Surrogate-model predictions for real and hypothetical materials (not first-principles results).

formula & space group & case & method & surface energy γ [J m⁻²] \\
\hline
Cu$_{16}$Cd$_{7}$SnSi$_{8}$Se$_{24}$S$_{8}$ & Cm, No. 8 & (001) face & ML-DFT (r2SCAN) & 0.38 \\
Er$_{2}$CTe & P6$_{3}$/mmc, No. 194 & (0001) face & ML-r2SCAN+rVV10 & 1.23 \\